trigonal BaSr2Br6 (P-31m, no. 162) by ML-HSE06 hybrid DFT => estimated band gap E_g 5.87 eV
VNi2Ga on top of cadmium sulfide (10-10) by ML-r2SCAN meta-GGA => interfacial energy per unit area (γ_int) 0.49 J m-2
CrMo6Se6 (C2/m) by ML-r²SCAN+rVV10 => unscreened plasma frequency 1.23 eV
CsNbBr6 (C2/c), (21-1) surface by ML-r²SCAN+rVV10 => γ_surf 0.20 J m-2
monoclinic PAl4 (C2/m, no. 12) by ML-r2SCAN meta-GGA => estimated band gap E_g 0.00 eV
K0.5Ag0.5Ta0.75Nb0.25O3/Na0.5Ag0.5SbO3 heterojunction, pseudomorphic on KTa0.75Sb0.25O3(001) by an ML model of a dielectric-dependent hybrid + spin-orbit coupling (remark: this method failed a lab check) => ΔE_v (K0.5Ag0.5Ta0.75Nb0.25O3 relative to Na0.5Ag0.5SbO3) -0.41 eV
triclinic C19H13IO (P-1, no. 2) by ML-HSE06 hybrid DFT => estimated band gap E_g 3.13 eV
orthorhombic AlTa2O6 (Cmmm, no. 65) by ML-r2SCAN meta-GGA (remark: without LO-TO splitting) => top zone-centre optical mode 847 1/cm
monoclinic Ca5Si3As2P3 (P21, no. 4) by ML-r2SCAN meta-GGA => estimated band gap E_g 0.40 eV
amorphous Al71Ge17Zr7Si5 oxynitride with 70% N by ML-r²SCAN+rVV10 (remark: a learned potential made the glass) => Young's modulus (Y) 194 GPa
(103) tetragonal Li2CuSbSe4 surface (I-42m, no. 121) by ML-r²SCAN+rVV10 => ionization potential 5.22 eV
tetragonal Cu4Au4Ga (I4/mmm, no. 139) by ML-r2SCAN meta-GGA => estimated band gap E_g 0.00 eV
Tl2B4O7 (P-1), (01-1) surface by ML-r²SCAN+D4 => γ_surf 0.25 J m-2
CaTiO3 (R-3), (10-17) surface by ML-r²SCAN+U => γ_surf 0.94 J m-2
monoclinic CsNaLiSi3As2 (P21/m, no. 11) by ML-r2SCAN meta-GGA => ε_∞ (r2SCAN) 6.99
monolayer WSSe (S side down) on In(101) by ML-r²SCAN+rVV10 => unrelaxed interfacial cleavage energy 0.42 J m-2
cubic Ca16Sb8TeSe3 (Fd-3m, no. 227), at T = 300 K by ML-r²SCAN+rVV10 => lattice thermal conductivity without isotope scattering 1.61 W/m·K
GdF4 (I41/amd), (112) surface by ML-r2SCAN meta-GGA => ionization potential 9.18 eV
tetragonal InTeO4 (I41md, no. 109), V_O^0 center, at the O-rich extreme by ML-r2SCAN meta-GGA => formation energy 1.58 eV
(210) orthorhombic LiB2C5N surface (Pnma, no. 62) by ML-r2SCAN meta-GGA => ionization potential 4.59 eV
monoclinic Rb3UCl6 (P21/c, no. 14) by ML-r²SCAN+U+rVV10 => effective mass of holes 40 m_0
Ni6Sb3S (Cmc21), (131) surface by ML-r²SCAN+rVV10 => γ_surf 1.03 J m-2
Ti3Cu4 on top of aluminum nitride (10-10) by ML-r²SCAN with HSE06 band edges (remark: this method failed a lab check) => electron Schottky barrier 2.38 eV
(041) orthorhombic Ba2MgBiAs surface (Cmc21, no. 36) by ML-r²SCAN+rVV10 => γ_surf 0.65 J m-2